A machine-learned model estimated all of the following values to approximate the stated functional; they are not calculations or measurements. Some random noise has been added.

Method: ML-DFT-r2SCAN; property: segregation energy (energy change on moving the dopant from inside the semiconductor to its most stable interface site); structure: the Ti_i defect at the interface of Si (001) with an overlayer of ZrOs (remark: an idealized interface); value: about -1.8 eV.
Within the ML-DFT-HSE06 approximation, the complex binding energy (energy cost of separating the pair) for neutral defects for Ag on Ga's site next to Te on O's site in β-Ga2O3 (C2/m) takes the value 1.3 eV.
The short answer is that the ML-DFT-HSE06 interstitial-to-cluster binding energy for the vacancy-centred N2V cluster in Ge with the silver interstitial attached (remark: all defects neutral) is about 3.50 eV.
The table lists the ML-DFT-r2SCAN relaxed separation energy per unit area for MgF$_2$ (101) covered first with fluorine at an areal density of 12.8 nm^-2 and then with Tl (0001) (remark: not checked against measurements) as 0.7 J m⁻².
With exchange and correlation described by ML-DFT-HSE06, the binding energy (positive if they attract) (between neutral defects) for the Cuᵢ-In_Ga associate in beta-gallia (C2/m) is 0.46 eV.
Q: What is the ML-r2SCAN+rVV10 relaxed separation work for the In (101)-on-β-gallia-type Al$_2$O$_3$ (100) interface carrying 1.07 ML of oxygen (remark: this method failed a lab check: a work of adhesion's change between two substrates)? A: about 1.01 J m⁻².
For the interfacial work of separation of a layer of Pt (111) on a substrate of ReO$_3$ (110) with oxygen impurities at 1.9e14 cm⁻² sandwiched between them (remark: this method has passed no lab check, and failed one on pairs that react), ML-r2SCAN+rVV10 yields 0.3 J m⁻².
Checked the ML-DFT-HSE06 association energy (neutral pair from neutral constituents, energy cost of separating the pair) for Bi on the Si site paired with Ta on the Si site in zinc-blende Si<sub>0.5</sub>Ge<sub>0.5</sub> (compositionally ordered alloy) and got 0.44 eV.
The table lists the ML-r2SCAN+rVV10 relaxed work of adhesion for Al (111) deposited over 3.5 atoms/nm² of fluorine on AlF$_3$ (01$\bar{1}$2) (remark: this method failed a lab check: a work of adhesion's change between two substrates) as 1.3 J m⁻².
The table lists the ML-DFT-HSE06 pair binding energy (neutral defects, positive = bound) for substitutional Ti on the Ga site complexed with a B interstitial defect in GaAs (gallium monoarsenide) as about 0.94 eV.
The ML-DFT-HSE06 result for the Eb for neutral pair from neutral constituents (positive means attraction) of the Hf(Si)-B(Si) associate in Si-I is 1.0 eV.
Next is the vacancy-dopant cluster Ga2V in silicon after capturing the Pt_i defect (remark: all defects neutral), where ML-DFT-HSE06 puts the stepwise interstitial binding energy at about 4.2 eV.
Method: ML-DFT-r2SCAN; property: relaxed interfacial work of separation; structure: CaF$_2$ (111) covered first with 0.62 ML of phosphorus and then with Pt (111) (remark: not checked against measurements); value: 0.1 J m⁻².
For the interstitial binding energy (relative to the existing neutral cluster and a distant neutral interstitial, positive if bound) of nickel at an interstitial site bound to a complex of one vacancy and four Zn on adjoining lattice sites in diamond-cubic Ge (Fd-3m), ML-DFT-HSE06 yields about 1.55 eV.
For Mo on Si's site next to interstitial Mn in diamond cubic Si (Fd-3m), we find the ML-DFT-HSE06 binding energy (positive if they attract) (between neutral defects) to be 2.40 eV.
In this work, the energy of segregation (dopant at the optimal interface site minus dopant in the semiconductor) for the zirconium interstitial at the interface that Si (111) forms with Ir$_2$Si (remark: an idealized interface) at the ML-DFT-r2SCAN level is -3.8 eV.
ML-r2SCAN+rVV10 puts the interfacial work of separation for rutile-type TiO$_2$ (110) coated with Zn (0001), with hydrogen at 7.8 atoms per nm² at the boundary (remark: this method failed a lab check: a work of adhesion's change between two substrates) at 0.4 J m⁻².
